formula  space group  functional  remark  result
Ni₂CuCo₇FeB₆  Cm, No. 8  ML-DFT-r2SCAN  -  predicted bandgap energy 0.0 eV
a-Ag₇Ge₄₅Te₄₈  -  ML-r2SCAN+rVV10  a learned potential made the glass  Young's modulus (Y) 32 GPa